Estimates, from a fitted model

Keep in mind that the ML-estimated shear sound velocity of Hf(AgP)2 is 2.2 km/s.
Specification: ML-estimated compression modulus of Al0.27Fe0.73O2H, 162 GPa